Machine-learning estimates, not calculations

Calculations on Pd(001) on Pd2Si(10−11) (Fe2P structure) with ML-r2SCAN+rVV10 (remark: this method has passed no lab check, and failed one on pairs that react) yield a work of separation W_sep of 3.5 J/m^2.
Calculations on IrO2(101)/LiGa(111) with ML-r2SCAN+rVV10 yield a work of separation W_sep of 2.6 J/m^2.
With ML-r2SCAN+rVV10, we obtain for YGa2(10-11)/SmSI(0001) (remark: this method failed a lab check: work of separation) a work of separation W_sep of 0.5 J/m^2.
With ML-r2SCAN+rVV10, we obtain for Pm-3m MgAu(110) on P63mc CdS(11-20) (remark: this method failed a lab check: work of separation) a work of separation W_sep of 0.9 J/m^2.
Calculations on Im-3m Mo(110) on Pbcn Rh2S3(001) with ML-r2SCAN+rVV10 (remark: this method failed a lab check: work of separation) yield a work of separation W_sep of 3.3 J/m^2.
With ML-r2SCAN+rVV10, we obtain for P42/mnm SnO2(100) on P213 RuSi(100) a work of separation W_sep of 1.9 J/m^2.
Calculations on VNi3(112)/RuAl(110) with ML-r2SCAN+rVV10 yield a work of separation W_sep of 5 J/m^2.
Calculations on TaB2(10-11)/CoGe(001) with ML-r2SCAN+rVV10 yield a work of separation W_sep of 3.5 J/m^2.
Calculations on ScS(100)/SrHfO3(010) with ML-r2SCAN+rVV10 (remark: this method failed a lab check: work of separation) yield a work of separation W_sep of 0.9 J/m^2.
Calculations on Sn(101)/Sr(10-10) with ML-r2SCAN+rVV10 yield a work of separation W_sep of 1.7 J/m^2.
With ML-r2SCAN+rVV10, we obtain for PtSb(10-10)/TaO2(110) a work of separation W_sep of 0.7 J/m^2.
Calculations on NbPd3(101)/Tc(0001) with ML-r2SCAN+rVV10 yield a work of separation W_sep of 5 J/m^2.
With ML-r2SCAN+rVV10, we obtain for Mo(110)/SrY2O4(101) (remark: this method failed a lab check: work of separation) a work of separation W_sep of 1.5 J/m^2.
Calculations on Nb5Te4(100)/BaAg5(11-21) with ML-r2SCAN+rVV10 yield a work of separation W_sep of 0.6 J/m^2.
With ML-r2SCAN+rVV10, we obtain for CaAg(010)/YB2(11-20) a work of separation W_sep of 1.6 J/m^2.
Calculations on BaMoO3(110)/RbLuS2(0001) with ML-r2SCAN+rVV10 (remark: this method failed a lab check: work of separation) yield a work of separation W_sep of 0.3 J/m^2.
Calculations on P4/nmm InBi(001) on Pnma BaCl2(100) with ML-r2SCAN+rVV10 (remark: this method failed a lab check: work of separation) yield a work of separation W_sep of 0.3 J/m^2.
Calculations on ThOS(001)/AlInP2(100) [zincblende (110)] with ML-r2SCAN+rVV10 yield a work of separation W_sep of 0.8 J/m^2.
With ML-r2SCAN+rVV10, we obtain for Nb3Ge(100)/hexagonal BN(0001) (remark: this method failed a lab check: work of separation) a work of separation W_sep of 0.5 J/m^2.
With ML-r2SCAN+rVV10, we obtain for Pm-3m NbRh3(100) on P63mc ZnO(11-20) (remark: this method failed a lab check: work of separation) a work of separation W_sep of 3.2 J/m^2.
With ML-r2SCAN+rVV10, we obtain for NbPd3(112)/TiSi2(010) (Fddd) a work of separation W_sep of 3.6 J/m^2.
Calculations on Rh(100)/V2C(110) with ML-r2SCAN+rVV10 yield a work of separation W_sep of 6 J/m^2.
Calculations on Ti(0001) on SiO2(100) (rutile structure) with ML-r2SCAN+rVV10 (remark: this method failed a lab check: a work of adhesion's change between two substrates) yield a work of separation W_sep of 2.2 J/m^2.
Calculations on RuAl(100)/Sr2NI(0001) with ML-r2SCAN+rVV10 (remark: this method failed a lab check: work of separation) yield a work of separation W_sep of 0.9 J/m^2.